Machine-learning estimates, not calculations

orthorhombic gadolinium aluminate (001)/orthorhombic scandium(III) selenide (001) by surrogate r2SCAN+rVV10 -> ideal work of separation 1.44 J m⁻²
Pm-3m YbIn(111) on P-31c Ti3O(0001) by surrogate r2SCAN+rVV10 -> ideal work of separation 2.86 J m⁻²
cubic lithium bromide (110)/rhombohedral neodymium aluminate (10-14) by surrogate r2SCAN+rVV10 -> ideal work of separation 0.87 J m⁻²
Pm-3m ScRh3(111) on Fm-3m Na2Se(111) by surrogate r2SCAN+rVV10 (remark: this method failed a lab check: work of separation) -> ideal work of separation 0.71 J m⁻²
orthorhombic BaCu4S3(010)/rhombohedral RbLuS2(0001) by surrogate r2SCAN+rVV10 -> ideal work of separation 0.86 J m⁻²
orthorhombic ruthenium diantimonide (010)/cubic lead telluride (110) by surrogate r2SCAN+rVV10 -> ideal work of separation 0.73 J m⁻²
P63/mmc Zn(0001) on Fm-3m Na2Te(110) by surrogate r2SCAN+rVV10 (remark: this method failed a lab check: work of separation) -> ideal work of separation 0.62 J m⁻²
cubic dysprosium dihydride (110)/cubic VRh3(100) by surrogate r2SCAN+rVV10 -> ideal work of separation 2.87 J m⁻²
P4mm BaTiO3(100) on F-43m BN(100) by surrogate r2SCAN+rVV10 -> ideal work of separation 2.86 J m⁻²
hexagonal molybdenum monocarbide (10-10)/rhombohedral sodium yttrium sulfide (10-11) by surrogate r2SCAN+rVV10 (remark: this method failed a lab check: work of separation) -> ideal work of separation 0.46 J m⁻²
rhenium diboride (10−10) covered by lead(001) by surrogate r2SCAN+rVV10 (remark: this method has passed no lab check, and failed one on pairs that react) -> ideal work of separation 2.09 J m⁻²
hexagonal Sc5Ge3(10-10)/cubic silver(100) by surrogate r2SCAN+rVV10 -> ideal work of separation 2.31 J m⁻²